Task: estimate the ML-r²SCAN+rVV10 with HSE06 band edges result for orthorhombic TaVO5(100) on a triclinic HfZrO4(110) [baddeleyite (110)] substrate.
Answer: valence band offset (film relative to the substrate) -1.27 eV

Task: estimate the ML-r²SCAN+rVV10 with HSE06 band edges result for tetragonal Ag2BaGeS4(100) on a tetragonal SnO2(101) substrate.
Answer: valence band offset (film relative to the substrate) 2.88 eV

Q: What does ML-r²SCAN+rVV10 with HSE06 band edges give for orthorhombic Ag3PS4(110) on a rhombohedral CaPdF6(11-20) substrate?
A: The valence band offset (film relative to the substrate) is 3.16 eV.

Task: estimate the ML-r²SCAN+rVV10 with HSE06 band edges result for cubic SrS(100) on a tetragonal BaO2(110) substrate.
Answer: valence band offset (film relative to the substrate) 0.69 eV

Q: What does ML-r²SCAN+rVV10 with HSE06 band edges give for hexagonal MgTe(10-10) on a trigonal Nd2O2Se(0001) substrate (remark: 4f levels left out)?
A: The valence band offset (film relative to the substrate) is 0.17 eV.

Task: estimate the ML-r²SCAN+rVV10 with HSE06 band edges result for benitoite-type BaTiSi3O9(0001) on a mullite-type Bi2Al4O9(100) substrate.
Answer: valence band offset (film relative to the substrate) -0.59 eV

Task: estimate the ML-r²SCAN+rVV10 with HSE06 band edges result for P4/nmm NaMgAs(001) on R-3m Ba3As2O8(01-12).
Answer: valence band offset (film relative to the substrate) 4.19 eV

Q: What does ML-r²SCAN+rVV10 with HSE06 band edges give for cubic KMgF3(100) on a cubic ErNiSb(100) substrate (remark: 4f levels left out)?
A: The valence band offset (film relative to the substrate) is -6.87 eV.

Q: What does ML-r²SCAN+rVV10 with HSE06 band edges give for P4/nmm BiOF(001) on Fd-3m Si(110)?
A: The valence band offset (film relative to the substrate) is -3.36 eV.

Task: estimate the ML-r²SCAN+rVV10 with HSE06 band edges result for cubic KCl(100) on a rhombohedral InBO3(10-14) substrate.
Answer: valence band offset (film relative to the substrate) -0.14 eV

Q: What does ML-r²SCAN+rVV10 with HSE06 band edges give for palmierite-type Ba3V2O8(01-12) on a monoclinic Cu2SiSe3(010) substrate?
A: The valence band offset (film relative to the substrate) is -3.51 eV.

Task: estimate the ML-r²SCAN+rVV10 with HSE06 band edges result for I-42d SiO2(110) on I4/mmm Pr2O2Te(101), fit 3 (remark: 4f levels left out).
Answer: valence band offset (film relative to the substrate) -4.58 eV